Estimates for ideal, clean interfaces

[ML-r2SCAN+rVV10] Cmcm ScSi(111)/P6_3mc BeO(10-10) (remark: this method failed a lab check: work of separation): work of separation per unit area = 0.6 J m⁻²